BaBiSbZn [I4/mmm, No. 139], (105)-oriented surface by an ML model of the study of adsorption in HSE06+D4 (starting from r2SCAN's structures) -> hydrogen adsorption energy E_ads at the HSE06-D4 level 0.00 eV